Machine-learning estimates, not calculations

Q: What does estimated r2SCAN+rVV10 give for Pnma Nb2C(100) on Fm-3m HfB12(110)?
A: The interface separation energy is 4.73 J/m2.

Task: estimate the estimated r2SCAN+rVV10 result for hexagonal TaSi2 (10-11) deposited on body-centered cubic Mo (110).
Answer: interface separation energy 4.33 J/m2

Task: estimate the estimated r2SCAN+rVV10 result for tetragonal MoO2 (101) deposited on tetragonal TiAl (110).
Answer: interface separation energy 3.14 J/m2

Q: What does estimated r2SCAN+rVV10 give for the interface between Au (111) and ZnTiO3 (0001) (ilmenite structure) (remark: this method failed a lab check: a work of adhesion's change between two substrates)?
A: The work of interfacial separation per unit area is 0.91 J/m2.